Surrogate-model predictions

We ran ML-estimated r2SCAN+rVV10 on the cubic Nb3Au(111)/monoclinic PrCuS2(001) interface (remark: this method failed a lab check: work of separation) and found that its work of separation is 2.35 J/m².

When Ca(111) deposited on WO2(100) is calculated with ML-estimated r2SCAN+rVV10 (remark: this method has passed no lab check, and failed one on pairs that react), the work of separation is 2.12 J/m².